These calculated values have been blurred a little, so none is exact.

Applied to monolayer InOCl stacked on monolayer LaOCl (remark: this method failed a lab check: barrier for holes), approximate r²SCAN+rVV10 with HSE06 band edges gives the valence-band edge of the bottom layer above that of the top layer as about 1.23 eV.
The n-SBH for the TaNi3(001)/SiO2(101) [P41212] interface (remark: this method failed a lab check: a barrier's change between two metals on one substrate), according to approximate r²SCAN+rVV10 with HSE06 band edges, is 2.87 eV.
With exchange and correlation described by approximate HSE06 hybrid DFT, the Eb (neutral defects, energy cost of separating the pair) for S_O-Ge_Ga in beta-gallium(III) oxide (C2/m) is 0.10 eV.
[approximate HSE06+SOC] The valence-band edge of the first layer above that of the second layer for the AlGaSb (Al content 62.5%)–InAlSb (In content 12.5%) heterointerface, pseudomorphic on AlSb(001) is 0.11 eV.
With approximate r2SCAN meta-GGA, the energy change on moving the impurity from bulk silicon to the interface for F in an interfacial interstitial site of the Ge-on-Si(001) heterostructure (1.69×10¹⁴ per cm²) is -0.18 eV.
Checked the approximate r2SCAN meta-GGA energy for Ga-site substitution in the In0.5Ga0.5P interior with respect to the main interfacial site for cadmium incorporated on aluminum, gallium or indium sites at the interface between In0.5Al0.5P and the In0.5Ga0.5P(001) substrate (1.55×10¹⁴ per cm²) and got -0.06 eV.
With exchange and correlation described by approximate r2SCAN meta-GGA, the charge-state transition level (2+/+) referenced to the VBM for Sr_La-N_O in rhombohedral LAO (R-3c) (remark: the host may rearrange around N_O–Sr_La(+1)) is about 0.6 eV.
According to approximate r2SCAN meta-GGA, the interfacial segregation energy relative to bulk In0.5Al0.5P for Be in place of Al, Ga or In at the interface of In0.5Al0.5P on In0.5Ga0.5P(001) (0.78×10¹⁴ per cm²) equals -0.15 eV.
The table lists the approximate r2SCAN meta-GGA interfacial segregation energy relative to bulk Si0.5Ge0.5 for As_Ge or As_Si at the Si0.5Ge0.5/Si(110) interface (1.19×10¹⁴ per cm²) (remark: the alloy is an ordered stand-in) as about -0.07 eV.
According to approximate HSE06 hybrid DFT, the solute energy within In0.5Ga0.5P referenced to that within GaAs for a substitutional Mn impurity (Ga or In site) at the In0.5Ga0.5P/GaAs(001) interface (1.56×10¹⁴ per cm²) equals about -0.21 eV.
